Compound; Space group; Case; Functional; Remark; Result
As1 K2 Na1 O4; C2/m; -; ML-DFT-r2SCAN; -; estimated E_gap 4.39 eV
Re in contact with O-terminated diamond(110); -; -; ML-DFT-r2SCAN; -; interface energy per unit area 0.67 J/m^2
V3B2 on InP(110); -; -; ML-DFT-r2SCAN; -; interface energy per unit area 1.21 J/m^2
As1 Cd2 Ge2 P3; Pc; native germanium interstitial (Ge_i); ML-DFT-HSE06; further charges may be stable; (+/0) level relative to the valence band maximum 0.86 eV
Ag2O3(010) (Fdd2)/InP(111)A (F-43m) heterointerface, fit 2; -; -; ML-r2SCAN+rVV10 with HSE06 band edges; -; Ev(Ag2O3) - Ev(InP) -0.98 eV
BiAlO₃; P2₁2₁2₁; one aluminum and one bismuth atom with their lattice sites swapped, charge: 0; ML-DFT-r2SCAN; -; defect formation energy E_form of a closely spaced antisite pair 2.80 eV
a-Ge0.36Te0.33Sb0.31; -; -; ML-r2SCAN+rVV10; a learned potential made the glass; mass density 5.73 g/cc
BT4 (BaTi4O9); Pmmn; aluminum incorporated on the titanium sublattice (Al_Ti); ML-DFT-HSE06; further charges may be stable; (0/−) level relative to the valence band maximum 1.04 eV
K2 Si1 Te4 Zn1; I-42m; -; ML-r2SCAN+rVV10; -; electron effective mass m* 0.34 m_0
La1 Sb1 Te4(1 1 4) surface; P21/m; -; ML-r2SCAN+D4; -; WF 4.83 eV
Pm-3m CoAl(110) on R-3m BaTiF6(11-20); -; -; ML-r2SCAN+rVV10; this method failed a lab check; separation work 0.37 J/m^2
La2 O6 Sr1; P63/mcm; -; ML-DFT-r2SCAN; without LO-TO splitting; top zone-centre optical mode 955 cm⁻¹
HfS2(0001) (P-3m1) covered by NiSi2(111) (Fm-3m); -; -; ML-r2SCAN+rVV10; this method failed a lab check; separation work 0.46 J/m^2
Cu2HgSiTe4(001) (I-42m)/TiO2(110) (P42/mnm) heterointerface; -; -; ML-r2SCAN+rVV10 with HSE06 band edges; -; Ev(Cu2HgSiTe4) - Ev(TiO2) 2.85 eV
Al3 La3 O12 Y2; Ia-3d; -; ML-r2SCANh; -; ΔHf -3.66 eV atom⁻¹
Fe4 Mg1 O5; C2221; interstitial iron (Fe_i) diffusion, ion charge: 3, path: the easiest; ML-r2SCAN+U on a learned potential's paths; -; migration energy 0.87 eV
ZnTe(110) (F-43m) covered by Co(10-11) (P63/mmc); -; -; ML-r2SCAN+rVV10 with HSE06 band edges; this method failed a lab check; Schottky barrier Φn 0.84 eV
Cu1 O3 Pt3; C2/m; -; ML-DFT-r2SCAN; -; estimated E_gap 0.00 eV
I4/mmm Ca4As2O(101) on I-42m Cu2CdGeTe4(001); -; -; ML-r2SCAN+rVV10; this method failed a lab check; separation work 1.04 J/m^2
amorphous Hf56Ta30La14 oxide; -; -; ML-r2SCAN+rVV10; a learned potential made the glass; formation energy -3.54 eV atom⁻¹
Bi1 Ga2 S4; P4/nnc; -; ML-DFT-r2SCAN; -; high-frequency dielectric constant ε∞ (r2SCAN) 6.38
Si0.6Sm0.4O1.54N0.17 on 4H-SiC; -; -; ML-r2SCAN with hybrid band edges; "a learned potential made the glass; this method failed a lab check; 4f levels left out"; conduction-edge offset (barrier for electrons) 1.77 eV
Ac1 Al1 Ca1 O6 Pd1; P4/nmm; -; ML-DFT-HSE06; -; estimated E_gap 2.28 eV
interface between AlLu and HfO2; -; -; ML-DFT-r2SCAN; a learned potential made the glass; unrelaxed work of separation 3.29 J/m^2
Ag8 Hf2 Pd3 Rh1; P-3m1; -; ML-DFT-r2SCAN; -; estimated E_gap 0.00 eV
Na1 O2 Pr1; P21/c; praseodymium-on-sodium antisite defect (Pr_Na), in the growth limit that most favours this defect; ML-r2SCAN with HSE06 band edges; further charges may be stable; formation energy ΔEf with the Fermi level at the center of the bandgap -1.28 eV
BaO(100) (Fm-3m)/ZnTe(110) (F-43m) heterointerface; -; -; ML-r2SCAN+rVV10 with HSE06 band edges; -; Ev(BaO) - Ev(ZnTe) -0.48 eV
LuAlAs2; R3m; As on Lu's site; ML-DFT-HSE06; further charges may be stable; (+/0) level relative to the valence band maximum 0.31 eV
Al1 Ge1 Li5; P4/mmm; -; ML-DFT-r2SCAN; -; ΔHf -0.21 eV atom⁻¹
CsK2PrSb2O6; P3; -; ML-DFT-r2SCAN; 4f levels left out; estimated E_gap 3.33 eV
junction between AlGaAs (Al fraction 0.125) and AlP on a (001) In0.1875Al0.8125P substrate; -; -; ML-HSE06 + SOC; this method failed a lab check; Ev(Al0.125Ga0.875As) - Ev(AlP) 1.09 eV
Ta3V2SiC; Fd-3m; (210) surface; ML-RPBE; -; RPBE-calculated nitrogen adsorption energy ΔE_N* -2.50 eV